Properties predicted by machine learning for known or invented materials

Calculations on calcium cadmium phosphide (Ca<sub>2</sub>CdP<sub>2</sub>) (space group Cmc2<sub>1</sub>) with ML-r²SCAN+rVV10 yield an electron band mass of 0.43 m_0.
Calculations on Be3Bi on amorphous HfSiO4 with ML-r²SCAN (remark: a learned potential made the glass) yield an unrelaxed interfacial separation energy per unit area of 1.04 J/m2.
With an ML model of an optimally tuned hybrid, we obtain for Sr<sub>2</sub>Si<sub>5</sub>N<sub>8</sub> (space group Cc) an estimated E<sub>gap</sub> of 5.30 eV.
With ML-r²SCAN, we obtain for the (10-10) surface of strontium titanium nitride (SrTi<sub>2</sub>N<sub>3</sub>) (space group P6<sub>3</sub>mc) a work function Φ of 2.41 eV.
Calculations on the β-(In<sub>x</sub>Ga<sub>1−x</sub>)<sub>2</sub>O<sub>3</sub> (x = 0.25)/β-Al<sub>1.25</sub>In<sub>0.25</sub>Ga<sub>0.5</sub>O<sub>3</sub> heterojunction, pseudomorphic on β-In<sub>0.25</sub>Ga<sub>1.75</sub>O<sub>3</sub>(001) with an ML model of a dielectric-dependent hybrid+SOC (remark: this method failed a lab check) yield a valence-band offset (β-In<sub>0.5</sub>Ga<sub>1.5</sub>O<sub>3</sub> minus β-Al<sub>1.25</sub>In<sub>0.25</sub>Ga<sub>0.5</sub>O<sub>3</sub>) of 0.28 eV.
Calculations on K14NbSbO12 (space group P1) with ML-HSE06 yield a high-frequency dielectric constant of 2.65.
With ML-r²SCAN+rVV10 with HSE06 band edges, we obtain for the Mg-terminated cubic perovskite-structured KMgF<sub>3</sub>(001)/CuPd(110) interface a Schottky barrier Φ<sub>n</sub> of 4.93 eV.
Calculations on yttrium tungsten nitride (YWN<sub>3</sub>) (space group R3c) with ML-r²SCAN yield an electron band mass of 0.83 m_0.
With ML-r²SCAN, we obtain for intermetallic ScNb<sub>2</sub>Ru (space group P4mm) a plasma frequency of 4.35 eV.
Calculations on amorphous P52Pb39La9 oxide with ML-r²SCAN+rVV10 (remark: a learned potential made the glass) yield an elastic modulus of 38.7 GPa.
Calculations on the Ga impurity in Ti at T = 700 K with ML-r²SCAN yield a free energy of grain boundary segregation of -0.25 eV.
With ML-r²SCAN, quasi-harmonic to first order, we obtain for InZnLiAsP (space group Pmm2) a r2SCAN-calculated average linear thermal expansivity at T = 300 K of 12.2 ppm/K.
With ML-r²SCAN+U, we obtain for Mg2Ni6PbO9 (space group C2/c) (at 300 K) an isotopically pure lattice thermal conductivity of 6.5 W/m-K.
With ML-r²SCAN, we obtain for the (010) surface of MgV2Co3Sb3 (space group Cc) a surface energy γ of 1.62 J/m2.
Calculations on a Li<sub>3</sub>PO<sub>4</sub>(101)/CuInO<sub>2</sub>(11-20) heterostructure with ML-r²SCAN+rVV10 with HSE06 band edges yield a valence-band offset (Li<sub>3</sub>PO<sub>4</sub> minus CuInO<sub>2</sub>) of -2.88 eV.
With ML-r²SCAN+U, we obtain for potassium lithium cobalt oxide (KLi<sub>3</sub>Co<sub>4</sub>O<sub>8</sub>) (space group R-3m) an elastic shear modulus of 100 GPa.
With ML-r²SCAN+rVV10, we obtain for the (100) surface of intermetallic Hf<sub>3</sub>Tb<sub>3</sub>Os<sub>8</sub>Sn<sub>2</sub> (space group Pm-3m) a surface energy γ of 2.55 J/m2.
Calculations on rhodium iridium copper silicide (RhIrCuSi) (space group F-43m) with ML-r²SCAN yield an estimated E<sub>gap</sub> of 0.00 eV.
Calculations on barium manganese neptunium oxide (Ba<sub>3</sub>MnNp<sub>2</sub>O<sub>9</sub>) (space group P-3m1) with ML-HSE06 yield a high-frequency dielectric constant of 4.52.
Calculations on LuGe3As5 (space group Pnma) with ML-r²SCAN+rVV10 yield an estimated E<sub>gap</sub> of 0.11 eV.
Calculations on In0.125Ga0.875As/In0.1875Al0.8125As on GaAs(001) with ML-HSE06+SOC (remark: this method failed a lab check) yield a valence-band offset (In<sub>0.125</sub>Ga<sub>0.875</sub>As minus In<sub>0.1875</sub>Al<sub>0.8125</sub>As) of 0.44 eV.
Calculations on β-Al0.5In0.25Ga1.25O3/β-AlIn0.5Ga0.5O3 on β-Ga2O3(001) with an ML model of a dielectric-dependent hybrid+SOC (remark: this method failed a lab check) yield a valence-band offset (β-Al<sub>0.5</sub>In<sub>0.25</sub>Ga<sub>1.25</sub>O<sub>3</sub> minus β-AlIn<sub>0.5</sub>Ga<sub>0.5</sub>O<sub>3</sub>) of 0.03 eV.
With ML-r²SCAN+U and HSE06, we obtain for thallium chromium indium fluoride (Tl<sub>2</sub>CrIn<sub>4</sub>F<sub>10</sub>) (space group P2<sub>1</sub>/c) a static ε<sub>r</sub> of 17.3.
With ML-r²SCAN, we obtain for ruthenium platinum oxide (RuPt<sub>3</sub>O<sub>8</sub>) (space group P2/c) (remark: without LO-TO splitting) a highest-frequency Γ mode without LO–TO splitting of 706 cm-1.